Approximate values from a learned model for materials that may not exist (not simulated directly).

With ML-HSE06 + SOC, we obtain for a magnesium telluride/Cd0.5Hg0.5Te heterostructure, pseudomorphic on CdTe(001) (remark: this method failed a lab check) a hole barrier from the first layer into the second of -0.9 eV.

With ML-HSE06 + SOC, we obtain for a Ge0.46875Si0.53125/Ge0.09375Si0.90625 heterostructure, pseudomorphic on Si(001) (remark: this method failed a lab check) a hole barrier from the first layer into the second of 0.4 eV.

Calculations on a Ga0.875In0.125Sb/InP0.9375As0.0625 heterostructure, pseudomorphic on InP(001) with ML-HSE06 + SOC (remark: this method failed a lab check) yield a hole barrier from the first layer into the second of 1.3 eV.

Calculations on an AlSb0.25P0.75/Zn0.875Cd0.125S0.25Se0.75 heterostructure, pseudomorphic on Cd0.875Mg0.125S(001) with ML-HSE06 + SOC (remark: this method failed a lab check) yield a hole barrier from the first layer into the second of 0.7 eV.

Calculations on Al0.6875Ga0.3125As0.5Sb0.5/In0.625Ga0.375As on InP(001) with ML-HSE06 + SOC (remark: this method failed a lab check) yield a hole barrier from the first layer into the second of 0.1 eV.

Calculations on an In0.1875Ga0.8125As0.3125Sb0.6875/gallium antimonide heterostructure, pseudomorphic on InP(001) with ML-HSE06 + SOC (remark: this method failed a lab check) yield a hole barrier from the first layer into the second of -0.2 eV.

With ML-HSE06 + SOC, we obtain for an In0.375Ga0.625As0.8125Sb0.1875/Ga0.875In0.125As heterostructure, pseudomorphic on InP(001) (remark: this method failed a lab check) a hole barrier from the first layer into the second of 0.1 eV.

Calculations on a Sn0.03125Ge0.96875/Ge0.5Si0.5 heterostructure, pseudomorphic on Si0.75Ge0.25(001) with ML-HSE06 + SOC (remark: this method failed a lab check) yield a hole barrier from the first layer into the second of 0.6 eV.

Calculations on a Ga0.625In0.375As/Al0.5Ga0.5As0.3125Sb0.6875 heterostructure, pseudomorphic on InP(001) with ML-HSE06 + SOC (remark: this method failed a lab check) yield a hole barrier from the first layer into the second of -0.3 eV.

With ML-HSE06 + SOC, we obtain for a cadmium selenide/Hg0.125Zn0.625Cd0.25S0.1875Te0.8125 heterostructure, pseudomorphic on ZnTe(001) (remark: this method failed a lab check) a hole barrier from the first layer into the second of -0.7 eV.

Calculations on a Ge0.25Si0.75/Ge0.03125Si0.96875 heterostructure, pseudomorphic on Si0.875Ge0.125(001) with ML-HSE06 + SOC (remark: this method failed a lab check) yield a hole barrier from the first layer into the second of 0.2 eV.

Calculations on a Ga0.8125Al0.1875As/AlSb0.25As0.75 heterostructure, pseudomorphic on GaAs(001) with ML-HSE06 + SOC (remark: this method failed a lab check) yield a hole barrier from the first layer into the second of 0.0 eV.

Calculations on an AlP0.9375As0.0625/Al0.5In0.5P heterostructure, pseudomorphic on GaAs(001) with ML-HSE06 + SOC (remark: this method failed a lab check) yield a hole barrier from the first layer into the second of -0.1 eV.

Calculations on an In0.125Al0.875As0.4375P0.5625/Ga0.125In0.875P heterostructure, pseudomorphic on GaSb(001) with ML-HSE06 + SOC (remark: this method failed a lab check) yield a hole barrier from the first layer into the second of 0.0 eV.

With ML-HSE06 + SOC, we obtain for In0.625Ga0.375As0.5625P0.4375/InP on InAs(001) (remark: this method failed a lab check) a hole barrier from the first layer into the second of 0.3 eV.

With ML-HSE06 + SOC, we obtain for an In0.25Ga0.75As0.6875Sb0.3125/aluminum arsenide heterostructure, pseudomorphic on In0.875Al0.125P(001) (remark: this method failed a lab check) a hole barrier from the first layer into the second of 0.8 eV.